# Output of a DFT surrogate

When a (210)-oriented surface of ScNi2Ge (scandium nickel germanide) (space group Fm-3m) is calculated with ML-r2SCAN, the work function Φ is 3.6 eV. When Ca7MgZn8O16 (calcium magnesium zinc oxide) (space group Cm) is calculated with ML-r2SCAN, the E_form is -2.3 eV atom⁻¹. We ran ML-r²SCAN+rVV10 on non-crystalline Nb2O5-CaO (molar ratio 77:23) (remark: a learned potential made the glass) and found that its Young's modulus (Y) is 66 GPa. We ran ML-r²SCAN+rVV10 on RbAgNpS3 (space group Cmcm) and found that its predicted energy band gap is 1.0 eV. We ran ML-r²SCAN+rVV10 on Sn(100) [I41/amd] on a TiAl(101) [P4/mmm] substrate (remark: this method failed a lab check) and found that its W_sep is 2.1 J m⁻². We ran ML-r2SCAN on a (103)-oriented Al2CuPN4 surface (space group I-42m) and found that its specific surface energy is 2.5 J m⁻². When the Zr3Ir–a-HfSiO4 interface, with 7 O/nm² at the interface is calculated with ML-r2SCAN (remark: a learned potential made the glass), the unrelaxed interfacial separation energy per unit area is 2.4 J m⁻². When CsNdNb2O7 (space group Pmc21) is calculated with ML-r2SCAN, the hole eff. mass is 5 m_0. When a (201)-oriented surface of CsZnSb (cesium zinc antimonide) (space group Pnma) (from the bulk band edges) is calculated with ML-HSE06, the valence band maximum below the vacuum level is 3.3 eV. When AgSc2Zr2Sb2Te (space group I4/mmm) is calculated with ML-r2SCAN, the B_0 is 89 GPa. When amorphous Ti57Si43 oxynitride with 19% N is calculated with ML-r²SCAN+rVV10 (remark: a learned potential made the glass), the ρ is 3.3 g/cm³. We ran ML-r2SCAN on the Sr3Tl–a-Al2O3 interface (remark: a learned potential made the glass) and found that its unrelaxed interfacial separation energy per unit area is 2.3 J m⁻². We ran ML-r2SCAN on GeHF (space group R3m) (remark: without LO-TO splitting) and found that its top zone-centre optical mode is 1816 cm^-1. We ran ML-r²SCAN on a learned potential's paths on Nd interstitial migration in Cs2NdScTe4 (cesium neodymium scandium telluride) (space group Pmma) (ion charge: 1, path: the easiest) and found that its diffusion barrier is 0.9 eV. We ran ML-r2SCAN on a (001)-oriented InAsSe surface (space group Pnma) and found that its valence band maximum below the vacuum level is 5.5 eV. When amorphous Sc2O3 on Ge7Sn is calculated with ML-r²SCAN with hybrid band edges (remark: a learned potential made the glass; this method failed a lab check), the conduction-edge offset (Sc2O3 relative to Ge7Sn) is 3.0 eV. When BaIn2Ge4Ir2Rh2 (space group Cmm2) is calculated with ML-r2SCAN (remark: without LO-TO splitting), the top zone-centre optical mode is 273 cm^-1. When Bi9Al8Hf14Li6C17 (space group P-3m1) is calculated with ML-r2SCAN, the bare plasma frequency ω_pl is 3.4 eV. When Ta2PaB3O12 (space group P-1) is calculated with ML-HSE06, the predicted energy band gap is 4.6 eV. When Ra3Co4Ge4 (radium cobalt germanide) (space group I-43m) is calculated with ML-r2SCAN, the predicted energy band gap is 0.0 eV. When non-crystalline Se38Te24S21Al17 is calculated with ML-r²SCAN+rVV10 (remark: a learned potential made the glass), the Young's modulus (Y) is 21 GPa. We ran ML-r2SCAN on non-crystalline Bi2O3–BaO (46 mol% Bi2O3, 54 mol% BaO) (remark: a learned potential made the glass) and found that its low-frequency dielectric constant is 17. We ran ML-r²SCAN with HSE06 band edges on a Zn_La center in In3LaO6 (indium lanthanum oxide) (space group Ia-3) (in the growth that favours it most) (remark: further charges may be stable) and found that its formation energy with the Fermi level at midgap is 1.9 eV. We ran ML-r²SCAN and r²SCAN+rVV10 on SrHfSnS5 (strontium hafnium tin sulfide) (space group Imma) and found that its low-frequency dielectric constant is 21.